ML-DFT (LDA) predicts that the (01-12) surface of Ga5Al(BO3)6 (space group P-3) has an IP of 7.65 eV.
ML-DFT-r2SCAN predicts that a Li5PTe(101) slab (space group P4/mmm, tetragonal) has an IP of 3.41 eV.
ML-DFT-r2SCAN gives the (001) surface of MgAs2Se4 (space group C2/m) an IP of 5.47 eV.
ML-r²SCAN+U+rVV10 gives a TiGeVO6(201) slab (space group P-42_1m, tetragonal) an IP of 6.19 eV.
ML-DFT-r2SCAN gives a Ba9Pb16Ce6Ti2O25Se2S14(010) slab (space group Fmm2, orthorhombic) an IP of 3.95 eV.
ML-r²SCAN+rVV10 predicts that the (211) surface of CsN3 (space group I4/mcm) has an IP of 4.80 eV.
ML-r²SCAN+rVV10 gives an AgZnAlSe3(130) slab (space group C222_1, orthorhombic) an IP of 5.95 eV.
ML-DFT-r2SCAN gives the (114) surface of MgCd3S4 (space group P-4m2) an IP of 6.39 eV.
ML-r²SCAN+rVV10 gives the (0001) surface of C2HN3 (space group P63/mcm) an IP of 6.40 eV.
ML-r²SCAN+rVV10 gives a BaCaSbI(01-18) slab (space group R-3m, rhombohedral) an IP of 3.97 eV.
ML-r²SCAN+rVV10 predicts that the (100) surface of VSeCl (space group C2/m) has an IP of 5.73 eV.
ML-DFT-r2SCAN predicts that a SH(001) slab (space group C2/m, monoclinic) has an IP of 5.63 eV.
ML-r²SCAN+rVV10 predicts that a La6PtS11(11-20) slab (space group R3m, rhombohedral) has an IP of 4.65 eV.
ML-DFT-r2SCAN gives a BaLiO2(10-10) slab (space group P6_3/mmc, hexagonal) an IP of 2.92 eV.
ML-r²SCAN+rVV10 predicts that the (110) surface of ZnLuIrO4 (space group P4322) has an IP of 4.28 eV.
ML-DFT-r2SCAN gives a La2HgO4(11-1) slab (space group C2/m, monoclinic) an IP of 5.45 eV.
ML-r²SCAN+rVV10 gives a BaAl3InTe7S3(010) slab (space group Pm, monoclinic) an IP of 5.37 eV.
ML-r²SCAN+rVV10 gives a KS9(100) slab (space group P2_1, monoclinic) an IP of 5.47 eV.
ML-DFT-r2SCAN predicts that a CaZn12Mo4N14(101) slab (space group I-42m, tetragonal) has an IP of 3.88 eV.
ML-DFT-r2SCAN gives a BeGaSiP2H2(11-20) slab (space group P3m1, trigonal) an IP of 5.27 eV.
ML-DFT-r2SCAN predicts that an Al4Si2C5(110) slab (space group C2/c, monoclinic) has an IP of 4.69 eV.
ML-DFT-r2SCAN gives a U3O4Cl2(100) slab (space group P4_2/n, tetragonal) an IP of 3.61 eV.
ML-DFT-r2SCAN gives a Sr2YUO6(110) slab (space group P2_1/c, monoclinic) an IP of 3.41 eV.
ML-r²SCAN+rVV10 gives a Cu2InAlTe4(001) slab (space group I-42m, tetragonal) an IP of 4.82 eV.
ML-r²SCAN+rVV10 predicts that a Cs2CuNbSe4(012) slab (space group Fddd, orthorhombic) has an IP of 4.27 eV.
ML-r²SCAN+U predicts that a MnTiGeO5(001) slab (space group Pnma, orthorhombic) has an IP of 5.94 eV.
ML-DFT-r2SCAN predicts that a C5H3N3OS(100) slab (space group C2/c, monoclinic) has an IP of 5.67 eV.
ML-DFT-r2SCAN gives the (101) surface of Li12Ac2Sb3As3 (space group P-1) an IP of 3.33 eV.
ML-DFT-r2SCAN gives the (210) surface of Fr2O2S (space group Pmn21) an IP of 2.98 eV.
ML-DFT-r2SCAN predicts that a dizinc pyrophosphate(13-3) slab (space group C2/c, monoclinic) has an IP of 7.94 eV.
ML-r²SCAN+rVV10 gives a Cs2TlGaO4(213) slab (space group I-4, tetragonal) an IP of 4.01 eV.
ML-DFT-r2SCAN predicts that the (331) surface of Nb2O5 (space group Fm-3m) has an IP of 7.28 eV.